Surrogate-model predictions

Fm-3m Cu(100) on Pca21 CoAsS(010) | estimated r2SCAN+rVV10 (remark: this method failed a lab check: work of separation) | separation work 1.9 J/m^2
orthorhombic P (010) with a γ′-Cu3Al (100) overlayer | estimated r2SCAN+rVV10 (remark: this method failed a lab check: work of separation) | separation work 1.04 J/m^2
Si3N4 (0001) (α-silicon nitride structure) covered by Cu (111) | estimated r2SCAN+rVV10 (remark: this method failed its lab check) | ideal work of separation (W_sep) 1.75 J/m^2
WO2 (100) (tugarinovite structure) covered by Sb (0001) | estimated r2SCAN+rVV10 (remark: this method has passed no lab check, and failed one on pairs that react) | ideal work of separation (W_sep) 0.72 J/m^2